Estimates from a network trained on simulations for materials that may not exist (not calculations):

tetragonal Zr2RhIn (space group P4/mmm) by ML-PBEsol => resistivity at 300 K 39 μΩ cm
tetragonal MnRh4 (space group I4/m) by ML-PBEsol => resistivity at 300 K 33 μΩ cm
trigonal Ti4WN3 (space group P-3) by ML-r2SCAN => resistivity at 300 K 46 μΩ cm
orthorhombic LuNiSi2 (space group Cmcm) by ML-r2SCAN => resistivity at 300 K 17 μΩ cm
orthorhombic La2PdB6 (space group Pbam) by ML-PBEsol => resistivity at 300 K 69 μΩ cm
SrAl2PdPt2 (space group Cmmm) by ML-r2SCAN => resistivity at 300 K 13 μΩ cm
tetragonal TiSiSb (space group P4/nmm) by ML-r2SCAN => resistivity at 300 K 21 μΩ cm
hexagonal TiZn3Au28 (space group P-6m2) by ML-PBEsol + spin-orbit coupling => resistivity at 300 K 20 μΩ cm
tetragonal LaRhSi3 (space group I4mm) by ML-PBEsol => resistivity at 300 K 26 μΩ cm
orthorhombic Ti5Pd9P7 (space group Amm2) by ML-PBEsol => resistivity at 300 K 166 μΩ cm
rhombohedral Y5Al5Ga2Ni8 (space group R-3) by ML-PBEsol => resistivity at 300 K 58 μΩ cm
tetragonal ZrNi2 (space group I4/mmm) by ML-r2SCAN => resistivity at 300 K 21 μΩ cm
SrRuIrP2 (space group I-4m2) by ML-PBEsol => resistivity at 300 K 27 μΩ cm
Y2SbP (space group R-3m) by ML-PBEsol + spin-orbit coupling => resistivity at 300 K 26 μΩ cm
tetragonal NbV2Sn (space group P4/mmm) by ML-PBEsol => resistivity at 300 K 58 μΩ cm
hexagonal La2PtInGaAs3 (space group P-6m2) by ML-PBEsol => resistivity at 300 K 62 μΩ cm
orthorhombic La2MgPt2 (space group Immm) by ML-PBEsol + spin-orbit coupling => resistivity at 300 K 50 μΩ cm
cubic AlRhSb (space group F-43m) by ML-PBEsol => resistivity at 300 K 13 μΩ cm
hexagonal TiTc3BiN (space group P-6m2) by ML-r2SCAN => resistivity at 300 K 44 μΩ cm
tetragonal Tm3Ga2Pd2PtRh (space group P4) by ML-r2SCAN => resistivity at 300 K 42 μΩ cm
orthorhombic PrLaGa2 (space group Cmmm) by ML-r2SCAN => resistivity at 300 K 79 μΩ cm
monoclinic V3Si2 (space group C2/c) by ML-r2SCAN => resistivity at 300 K 88 μΩ cm
orthorhombic LaNi2Ga5 (space group Immm) by ML-r2SCAN => resistivity at 300 K 16 μΩ cm
trigonal NaLiIrCl6 (space group P-31c) by ML-r2SCAN => resistivity at 300 K 112 μΩ cm
Np10Mo2W3Br5 (space group P4/nmm) by ML-r2SCAN => resistivity at 300 K 122 μΩ cm
monoclinic Sc2In10Ni4Mo (space group Cm) by ML-PBEsol => resistivity at 300 K 50 μΩ cm
tetragonal IrPt2Cu (space group P4/mmm) by ML-PBEsol => resistivity at 300 K 10 μΩ cm
orthorhombic V5In8GaPd21 (space group Amm2) by ML-r2SCAN => resistivity at 300 K 73 μΩ cm
SrNi3Ge2 (space group P63/mmc) by ML-r2SCAN => resistivity at 300 K 13 μΩ cm
monoclinic Sc2W2Si2C (space group C2/m) by ML-PBEsol => resistivity at 300 K 38 μΩ cm
hexagonal ZrZnGa (space group P6_3mc) by ML-PBEsol => resistivity at 300 K 22 μΩ cm
orthorhombic Ti6FeIn2 (space group Amm2) by ML-PBEsol + spin-orbit coupling => resistivity at 300 K 167 μΩ cm